Output of a DFT surrogate for materials that may not exist:

We ran ML-r²SCAN on PdO5P (space group C2/c) and found that its B/G is 1.65.
We ran ML-r²SCAN on Ta7In6 (space group R-3m) and found that its imaginary part of the interband dielectric function at 0.5 eV is 74.
We ran ML-r2SCAN+rVV10 on Ag5NaI8 (space group I-4) and found that its imaginary part of the interband dielectric function at 0.5 eV is 16.9.
We ran ML-r²SCAN on Zn2Sn2As3P (space group R3) and found that its first-moment Debye temperature is 328 K.